Learned estimates of DFT results:

Task: estimate the ML-r2SCAN result for Y6Sc6Si3Ni26P11 (R-3m, no. 166).
Answer: width of the hyperbolic frequency range 0.00 eV

Task: estimate the ML-r2SCAN result for the magnesium indium antimonide Mg3InSb2 (Cmcm, no. 63).
Answer: elastic stiffness constant C11 72 GPa

Q: What does ML-r2SCAN give for Ta4Ti3V9In8 intermetallic (P2_1/c, no. 14)?
A: The ρ × λ (best axis) is 26 ×10⁻¹⁶ Ω m².

Task: estimate the ML-r2SCAN+rVV10 result for Ba2Ga4Sn2GeS16 (P2_1, no. 4).
Answer: Debye temperature Θ_D based on the mean phonon frequency ⟨ω⟩ 406 K

Task: estimate the ML-r2SCAN result for Sr2Mn10SiP5C2 (P-6m2, no. 187).
Answer: magnitude of the spin polarisation P at the Fermi energy 1 %

Task: estimate the ML-r2SCAN+rVV10 shifted to the HSE06 gap result for C20H16Br2N4O8Ta (P-1, no. 2).
Answer: direct absorption onset at α = 1 μm⁻¹ 2.6 eV

Q: What does ML-r2SCAN give for the copper gold arsenide CuAu5As (P4/mmm, no. 123)?
A: The imaginary part of the dielectric constant due to interband transitions at 1.25 eV is 22.

Task: estimate the ML-r2SCAN result for CaLaPd2Ga2 (P-3m1).
Answer: imaginary part of the dielectric constant due to interband transitions at 3 eV 7.0